The room-temperature ML-estimated electron affinity in SnH8C6Br3N5 is 3.37 eV.

Update: Zn1.07Sn0.93N2 ML-estimated electron affinity is 3.94 electron volts.

The ML-estimated electron affinity of Ca3Tb2S6 is 1.86 eV.